Predictions of a model fitted to DFT (not simulated directly)

Crystal, Symmetry, Theory, Predicted E_g [eV]
Ca5Cu2B2Ir2O16, P1, ML-hybrid DFT (HSE06), 1.6
orthorhombic LiCu4I4Cl, "I212121, no. 24", ML-HSEsol, 2.9